Surrogate-model predictions

TiGe2(010) grown on PdCu3(111) | ML-predicted r²SCAN+rVV10 | work of separation: 2.81 J/m²
Bi3Se4(0001) grown on TiSi2(010) (Fddd) | ML-predicted r²SCAN+rVV10 | work of separation: 1.37 J/m²
Fm-3m LaSb(100) on I41/amd ScVO4(110) | ML-predicted r²SCAN+rVV10 (remark: this method failed a lab check: work of separation) | work of separation: 0.75 J/m²
InP(110) grown on B6P(10-11) | ML-predicted r²SCAN+rVV10 | work of separation: 2.28 J/m²
MoP2(021) grown on hexagonal La(0001) | ML-predicted r²SCAN+rVV10 | work of separation: 2.88 J/m²
Cmcm HfGe2(010) on Fm-3m Xe(111) | ML-predicted r²SCAN+rVV10 (remark: this method failed a lab check: work of separation) | work of separation: 0.3 J/m²
Fd-3m LuIr2(111) on P63/mmc Os(0001) | ML-predicted r²SCAN+rVV10 | work of separation: 5.58 J/m²
P63/mmc CrSb(10-10) on P4/mcc NbTe4(100) | ML-predicted r²SCAN+rVV10 | work of separation: 0.51 J/m²
trigonal GeO2(10-10) grown on AlAs(110) | ML-predicted r²SCAN+rVV10 | work of separation: 2.27 J/m²
Cd(0001) grown on LaCuO3(10-14) | ML-predicted r²SCAN+rVV10 | work of separation: 1.44 J/m²
MgPd(111) grown on AlSb(111)A | ML-predicted r²SCAN+rVV10 (remark: this method failed a lab check: work of separation) | work of separation: 2.48 J/m²
MgO(100) grown on CsHgF3(100) | ML-predicted r²SCAN+rVV10 | work of separation: 1.03 J/m²
InGaAs2(001) [zincblende (100)] grown on ZnTe(100) | ML-predicted r²SCAN+rVV10 | work of separation: 0.86 J/m²
HoMg(110) grown on Ca2Al2O5(010) | ML-predicted r²SCAN+rVV10 (remark: this method failed a lab check: work of separation) | work of separation: 2.19 J/m²
P-3m1 PdTe2(0001) on P-62m CaAgP(10-10) | ML-predicted r²SCAN+rVV10 (remark: this method failed a lab check: work of separation) | work of separation: 1.34 J/m²
BaPd(010) grown on Ba2HfS4(001) | ML-predicted r²SCAN+rVV10 (remark: this method failed a lab check: work of separation) | work of separation: 0.6 J/m²
TaP(001) grown on Fe3Al2Si4(021) | ML-predicted r²SCAN+rVV10 | work of separation: 4.59 J/m²
Mo-ended MoB2(0001) covered by Ce(111) | ML-predicted r²SCAN+rVV10 (remark: this method has passed no lab check, and failed one on pairs that react) | work of separation: 3.36 J/m²
YGa2(11-20) grown on Ag(111) | ML-predicted r²SCAN+rVV10 | work of separation: 1.97 J/m²
Sn-ended Ti2SnC(0001) covered by Ir(001) | ML-predicted r²SCAN+rVV10 (remark: this method has passed no lab check, and failed one on pairs that react) | work of separation: 4.27 J/m²
Tm(0001) grown on Ni3Ge(111) | ML-predicted r²SCAN+rVV10 | work of separation: 3.76 J/m²
TiAlN2(110) [rock salt (100)] grown on InGaAs2(100) [zincblende (110)] | ML-predicted r²SCAN+rVV10 (remark: this method failed a lab check: work of separation) | work of separation: 0.86 J/m²
NiAl(111) grown on β-W(111) | ML-predicted r²SCAN+rVV10 | work of separation: 5.82 J/m²
Mo3Al2C(110) grown on cubic SrZrO3(110) | ML-predicted r²SCAN+rVV10 (remark: this method failed a lab check: work of separation) | work of separation: 1.82 J/m²
WP2(021) grown on Ru7B3(10-10) | ML-predicted r²SCAN+rVV10 | work of separation: 4.25 J/m²
FeNi3(100) grown on MgCu2(100) | ML-predicted r²SCAN+rVV10 | work of separation: 3.73 J/m²
RuGa2(111) grown on BeS(110) | ML-predicted r²SCAN+rVV10 | work of separation: 0.78 J/m²
Cu3Al(100) grown on W2C(010) | ML-predicted r²SCAN+rVV10 | work of separation: 4 J/m²
CuAu3(110) grown on AgAlTe2(101) | ML-predicted r²SCAN+rVV10 (remark: this method failed a lab check: work of separation) | work of separation: 1.29 J/m²
Fm-3m HoS(100) on Aem2 Ta3S2(010) | ML-predicted r²SCAN+rVV10 | work of separation: 0.84 J/m²
NbIr(101) grown on GaPO4(10-10) | ML-predicted r²SCAN+rVV10 (remark: this method failed a lab check: work of separation) | work of separation: 1.37 J/m²
P-6m2 WN(10-10) on P-4m2 InGaAs2(001) [zincblende (100)] | ML-predicted r²SCAN+rVV10 (remark: this method failed a lab check: work of separation) | work of separation: 0.83 J/m²